Please note that all values here are machine-learned estimates of the indicated method's results, not actual calculations or measurements. Some random noise has been added.

The E_bind (neutral defects, energy cost of separating the pair) that ML-estimated HSE assigns to the complex formed by a Cr interstitial defect and a Fe interstitial defect in zinc-blende SiGe (F-43m, #216, alloy in an ordered configuration) is 1.05 eV.
Note on H on As's site next to Ru on Al's site in zinc-blende AlAs (F-43m): binding energy (positive if they attract) (between neutral defects) with ML-estimated HSE is 1.2 eV.
The short answer is that the ML-estimated r²SCAN work of separation after relaxation for a film of osmium(0001) on B-terminated scandium diboride (0001) (aluminium diboride structure) with F at a coverage of 3/4 ML at the interface (remark: not checked against measurements) is about 0.3 J m-2.
The ML-estimated r2SCAN+rVV10 value of the relaxed work of separation (impurity left on the energetically preferred surface) for an interface holding a sheet density of 1.2e15 Mn atoms per cm² between niobium(110) and Ta-terminated tantalum nitride (0001) (tungsten carbide structure) (remark: this method has passed no lab check, and failed one on pairs that react) is 4.8 J m-2.
